Within ML-DFT-r2SCAN, amorphous La31Mg29Si21Al19 oxide (remark: a learned potential made the glass) is found to have a form. energy of -3.24 eV atom⁻¹. a-Al2O3–SiO2–Ta2O5 (58.5 mol% Al2O3, 30.5 mol% SiO2, 11 mol% Ta2O5) was studied in ML-DFT-r2SCAN (remark: a learned potential made the glass), where its form. energy equals -3.05 eV atom⁻¹. Within ML-r²SCAN+D3, a-Ge30As36S34 (at.%) (remark: a learned potential made the glass) is found to have a form. energy of -0.06 eV atom⁻¹. amorphous Si65Y35 oxynitride with 14% N was studied in ML-DFT-r2SCAN (remark: a learned potential made the glass), where its form. energy equals -2.94 eV atom⁻¹.